Machine-learning estimates, not calculations

Calculations on cubic RuSi(110) covered by orthorhombic BeO2H2(001) with ML-predicted r²SCAN+rVV10 yield an ideal work of separation (W_sep) of 0.42 J/m². Calculations on tetragonal AlInP2(001) [zincblende (100)] covered by cubic LaCd(100) with ML-predicted r²SCAN+rVV10 (remark: this method failed a lab check: work of separation) yield an ideal work of separation (W_sep) of 2.38 J/m². With ML-predicted r²SCAN+rVV10, we obtain for Pt(001) on V2C(111) (ζ-Fe2N structure) (remark: this method has passed no lab check, and failed one on pairs that react) a separation work of 4.84 J/m². With ML-predicted r²SCAN+rVV10, we obtain for cubic YB12(111) covered by cubic TiTc(111) an ideal work of separation (W_sep) of 5.26 J/m². Calculations on monoclinic ZrS3(001) covered by cubic K3AuO(110) with ML-predicted r²SCAN+rVV10 yield an ideal work of separation (W_sep) of 0.5 J/m². With ML-predicted r²SCAN+rVV10, we obtain for cubic Co2MnGa(111) covered by hexagonal Zr3Al3C5(0001) an ideal work of separation (W_sep) of 3.75 J/m². With ML-predicted r²SCAN+rVV10, we obtain for cubic SrZrO3(110) covered by cubic Co2MnSn(100) (remark: this method failed a lab check: work of separation) an ideal work of separation (W_sep) of 1.8 J/m². With ML-predicted r²SCAN+rVV10, we obtain for Pm-3n Nb3Au(110) on Fm-3m LaSe(100) an ideal work of separation (W_sep) of 2.02 J/m². With ML-predicted r²SCAN+rVV10, we obtain for tetragonal ThOTe(001) covered by rhombohedral Ca2PI(10-14) an ideal work of separation (W_sep) of 0.31 J/m². With ML-predicted r²SCAN+rVV10, we obtain for cubic ZrRh3(110) covered by cubic Pd(111) an ideal work of separation (W_sep) of 3.99 J/m². Calculations on hexagonal Ru7B3(11-20) covered by cubic Nb(110) with ML-predicted r²SCAN+rVV10 yield an ideal work of separation (W_sep) of 5.95 J/m². With ML-predicted r²SCAN+rVV10, we obtain for cubic RuAl(110) covered by hexagonal YCo5(0001) an ideal work of separation (W_sep) of 4.1 J/m². Calculations on an Os(0001)/andalusite-structured Al2SiO5(001) stack with ML-predicted r²SCAN+rVV10 (remark: this method failed a lab check: a work of adhesion's change between two substrates) yield a separation work of 1.23 J/m². With ML-predicted r²SCAN+rVV10, we obtain for a Zn(0001)/zabuyelite-structured Li2CO3(001) stack (remark: this method failed a lab check: a work of adhesion's change between two substrates) a separation work of 0.28 J/m². Calculations on RuAl(110) on LiTaO3(11−20) (lithium niobate structure) with ML-predicted r²SCAN+rVV10 (remark: this method failed a lab check: a work of adhesion's change between two substrates) yield a separation work of 1.95 J/m². Calculations on monoclinic Pt3Si(10-1) covered by rhombohedral LaCuO3(10-14) with ML-predicted r²SCAN+rVV10 yield an ideal work of separation (W_sep) of 2.58 J/m². Calculations on cubic KI(100) covered by cubic BeS(110) with ML-predicted r²SCAN+rVV10 yield an ideal work of separation (W_sep) of 0.29 J/m². Calculations on tetragonal TaP(101) covered by hexagonal Ti2AlN(0001) with ML-predicted r²SCAN+rVV10 yield an ideal work of separation (W_sep) of 4.55 J/m². With ML-predicted r²SCAN+rVV10, we obtain for a Sb(0001)/α-MoB-structured MoB(110) stack (remark: this method has passed no lab check, and failed one on pairs that react) a separation work of 1.26 J/m². Calculations on tetragonal TaO2(110) covered by cubic YSe(100) with ML-predicted r²SCAN+rVV10 yield an ideal work of separation (W_sep) of 1.52 J/m². With ML-predicted r²SCAN+rVV10, we obtain for hexagonal MoN(10-10) covered by orthorhombic FeB(001) an ideal work of separation (W_sep) of 4.02 J/m². Calculations on cubic Mg2Si(110) covered by hexagonal AlTi4N3(0001) with ML-predicted r²SCAN+rVV10 (remark: this method failed a lab check: work of separation) yield an ideal work of separation (W_sep) of 2.88 J/m². With ML-predicted r²SCAN+rVV10, we obtain for Pm-3m MgAu(100) on Fm-3m HfC(100) an ideal work of separation (W_sep) of 2.79 J/m². Calculations on cubic MgS(100) covered by tetragonal SmSF(001) with ML-predicted r²SCAN+rVV10 yield an ideal work of separation (W_sep) of 0.34 J/m².